Neural-network predictions for real and hypothetical materials (not simulated directly)

When Ba20Ga2Ag9Sn5 (P63/m, hexagonal) is calculated with ML-DFT-r2SCAN, the compression modulus is 22.0 GPa.
We ran ML-DFT-r2SCAN on YSbO3 (P21/c, monoclinic) and found that its compression modulus is 54 GPa.
When Ti(CN2)2 (R-3, rhombohedral) is calculated with ML-DFT-HSE06, the estimated electronic band gap is 2.65 eV.
When monolayer GeS on 1T-TaS2 is calculated with ML-r²SCAN+rVV10 with HSE06 band edges (remark: this method failed a lab check), the Schottky barrier Φ_n is 1.94 eV.
When monoclinic V2Se9(110) on a rhombohedral CaPdF6(01-12) substrate is calculated with ML-r²SCAN+rVV10 (remark: this method failed a lab check), the work of separation is 0.62 J/m^2.
When the Al2O3/Pd3Co interface is calculated with ML-DFT-r2SCAN (remark: a learned potential made the glass; this method failed a lab check), the effective gate work function φ_m,eff is 4.96 eV.
When the ZrO2/crystalline W3Al interface is calculated with ML-DFT-r2SCAN (remark: a learned potential made the glass; this method failed a lab check), the effective gate work function φ_m,eff is 3.93 eV.
When the GaAs0.375P0.25Sb0.375/Al0.8125Ga0.1875As0.3125P0.6875 heterojunction (substrate: Ge(110)) is calculated with ML-HSE06 + SOC (remark: this method failed a lab check), the valence band offset E_v(GaAs0.375P0.25Sb0.375) − E_v(Al0.8125Ga0.1875As0.3125P0.6875) is 1.15 eV.
When an iron dopant on a gallium site in CuZnGaSe3 (Cm, monoclinic) is calculated with ML-DFT-HSE06 (remark: further charges may be stable), the ε(1+/0) − E_v is 0.01 eV.
We ran ML-DFT-HSE06 on strontium pyrovanadate (100) (P-1, triclinic) (from the bulk band edges) and found that its ionization energy is 8.11 eV.
We ran ML-r²SCAN with HSE06's shift on amorphous As14Se65Te21 (remark: a learned potential made the glass; this method failed a lab check) and found that its estimated optical band gap (Tauc) is 1.05 eV.
We ran ML-r²SCAN+rVV10 on cubic Ir(111) on a tetragonal KN3(112) substrate (remark: this method failed a lab check) and found that its work of separation is 0.75 J/m^2.
When ErAu/β-Ga2O3(-201) is calculated with ML-DFT-r2SCAN, the energy per unit interface area is -4.34 J/m^2.
We ran ML-r²SCAN+U on HfCrO4 (C2/m, monoclinic) and found that its CBM effective mass is 4.2 mₑ.
When a-SiO2/a-HfO2 (oxide layer: 75% Ra + 25% Nb) is calculated with ML-DFT-r2SCAN (remark: a learned potential made the glass; this method failed a lab check; the HfO2 is largely crystalline), the gate threshold voltage shift is -0.990 V.
We ran ML-DFT-HSE06 on Y7Zn6PS4O15 (P21/c, monoclinic) and found that its estimated electronic band gap is 3.54 eV.
When Zn/diamond(110) is calculated with ML-DFT-r2SCAN, the energy per unit interface area is 3.83 J/m^2.
We ran ML-DFT-r2SCAN on the zirconium–antimony anti-site defect pair in Zr3Sb (Pm-3n, cubic) (charge: 0) and found that its close anti-site pair energy is 1.55 eV.
When a neutral oxygen vacancy in cadmium pyrovanadate (C2/m, monoclinic) (O-rich) is calculated with ML-DFT-r2SCAN, the energy of formation is 4.15 eV.
When cobalt tantalate (10-11) (P321, trigonal) is calculated with ML-r²SCAN+U+rVV10, the ionization energy is 6.80 eV.
We ran ML-DFT-r2SCAN on NiRh2 (P63/mmc) and found that its compression modulus is 246 GPa.
We ran ML-DFT-r2SCAN on Zr4RhSi (111) (P4/mcc, tetragonal) and found that its work function φ is 3.63 eV.
When Er3Si5/ZnO(10-10) is calculated with ML-DFT-r2SCAN, the energy per unit interface area is -3.59 J/m^2.
We ran ML-r²SCAN+U on CoAuO2 (P63/mmc, hexagonal) (for T = 300 K) and found that its κ_lat without phonon-isotope scattering is 79 W/mK.